Learned estimates of DFT results for materials that may not exist

[ML-RPBE] Zr4Pt13Au3 (P-3m1), (01-12) surface: adsorption energy of H by RPBE = -0.46 eV
[ML-RPBE] Rh3Se4O4 (Pm), (11-1) surface: adsorption energy of O by RPBE = 1.62 eV
[ML-RPBE] tetragonal Eu3U2Mn3Cu6Ge7 (I4mm), (114) surface plane: adsorption energy of N by RPBE = -1.20 eV
[an ML model of the study of adsorption in HSE06+D4 (starting from r2SCAN's structures)] orthorhombic Sc4GeSiN (Cmcm), (021) surface plane: adsorption energy of H by HSE06+D4 = -1.07 eV
[ML-DFT-r2SCAN] tetragonal Mo3CoAl2 (P4/mmm), (001) surface plane: adsorption energy of NH3 by r2SCAN = -0.97 eV
[ML-BEEF-vdW, on RPBE's structures] monoclinic Sc4TaN4 (C2/m), (31-2) surface plane: adsorption energy of O by BEEF-vdW = -3.07 eV
[an ML model of the study of adsorption in HSE06 (starting from r2SCAN's structures)] tetragonal Rb4Ir4Pt4Ni3SiAs4 (P4mm), (001) surface plane: adsorption energy of S by HSE06 = -0.74 eV
[an ML model of the study of adsorption in HSE06+D4 (starting from r2SCAN's structures)] Nb3AuC (Cmcm), (061) surface: adsorption energy of H by HSE06+D4 = -1.29 eV
[an ML model of the study of adsorption in HSE06 (starting from r2SCAN's structures)] tetragonal Sc5AgTe4 (I4/m), (001) surface plane: adsorption energy of CO by HSE06 = -1.43 eV
[ML-DFT-r2SCAN] monoclinic Y2Li (C2/m), (20-1) surface plane: adsorption energy of H by r2SCAN = -1.11 eV
[ML-RPBE] CeTe2O (Cmcm), (010) surface: adsorption energy of H by RPBE = 0.74 eV
[ML-DFT-r2SCAN] cubic Co16Pt13 (I-43m), (100) surface plane: adsorption energy of H by r2SCAN = -0.60 eV
[ML-RPBE] tetragonal TaCu5Zn4 (P4/mmm), (001) surface plane: adsorption energy of H by RPBE = 0.00 eV
[ML-RPBE] cubic CrAl (P213), (100) surface plane: adsorption energy of O by RPBE = -1.39 eV
[ML-RPBE] Ga4AsP3 (Amm2), (010) surface: adsorption energy of N by RPBE = 1.38 eV
[ML-DFT-r2SCAN] tetragonal RhPd3 (I4/mmm), (112) surface plane: adsorption energy of N by r2SCAN = -0.16 eV
[ML-DFT-r2SCAN] tetragonal NiGeBi2P4 (I-4), (100) surface plane: adsorption energy of H by r2SCAN = -0.23 eV
[ML-DFT-r2SCAN] Dy2Zn12Al5 (R-3m), (01-15) surface: adsorption energy of H by r2SCAN = -0.33 eV
[ML-DFT-r2SCAN] cubic YSn3 (Pm-3m), (111) surface plane: adsorption energy of F by r2SCAN = -1.40 eV
[an ML model of the study of adsorption in HSE06+D4 (starting from r2SCAN's structures)] orthorhombic TiZn2 (Immm), (110) surface plane: adsorption energy of O by HSE06+D4 = -2.15 eV
[an ML model of the study of adsorption in HSE06+D4 (starting from r2SCAN's structures)] hexagonal Ti3Te4 (P63/m), (10-10) surface plane: adsorption energy of H by HSE06+D4 = -1.46 eV
[ML-DFT-r2SCAN] tetragonal ErAu2 (I4/mmm), (110) surface plane: adsorption energy of N by r2SCAN = 1.10 eV
[ML-RPBE] ScAg3Te3 (R-3), (11-23) surface: adsorption energy of H by RPBE = 1.03 eV
[ML-DFT-r2SCAN] cubic ZnSc (Pm-3m), (110) surface plane: adsorption energy of HCOO by r2SCAN = -3.88 eV